Formula  Symmetry  Theory  Efficiency of an ideal solar cell 0.5 μm thick by direct absorption [%]
monoclinic AgBF$_6$  No. 12  ML-r²SCAN+rVV10 shifted to the HSE06 gap  11.4
trigonal VInBaF$_6$  No. 156  ML-r²SCAN+U shifted to the HSE06 gap  0.7
monoclinic H$_{15}$C$_{11}$N$_9$O$_5$  No. 4  ML-r²SCAN shifted to the HSE06 gap  0.4
monoclinic WPb$_3$LuF$_{13}$  No. 12  ML-r²SCAN shifted to the HSE06 gap  0.4
orthorhombic Mo$_2$Zn$_3$O$_9$  No. 62  ML-r²SCAN shifted to the HSE06 gap  0.0
orthorhombic MoMg$_2$SrN$_4$  No. 31  ML-r²SCAN shifted to the HSE06 gap  0.3
triclinic In$_{10}$Ti$_3$U$_2$K$_3$Cl$_{30}$  No. 2  ML-r²SCAN+U+rVV10 shifted to the HSE06 gap  14.2
monoclinic CdAg$_4$Si$_2$S$_7$  No. 9  ML-r²SCAN shifted to the HSE06 gap  6.7
Ag3PtAl3O8  C2/m  ML-r²SCAN shifted to the HSE06 gap  1.0
beta-USrO$_4$  -  ML-r²SCAN shifted to the HSE06 gap  0.0
monoclinic Ga$_2$InAlTe$_6$  No. 9  ML-r²SCAN+rVV10 shifted to the HSE06 gap  23.5
rhombohedral WSr$_3$O$_6$  No. 146  ML-r²SCAN shifted to the HSE06 gap  0.0
PbCoReO6  P-31c  ML-r²SCAN+U shifted to the HSE06 gap  14.3
monoclinic MgKSbS$_3$  No. 11  ML-r²SCAN+rVV10 shifted to the HSE06 gap  9.3
orthorhombic C$_{10}$H$_{10}$AgClF$_4$O$_4$Re  No. 18  ML-r²SCAN+rVV10 shifted to the HSE06 gap  0.4
monoclinic RuGe$_2$Te$_2$S$_2$  No. 12  ML-r²SCAN+rVV10 shifted to the HSE06 gap  19.4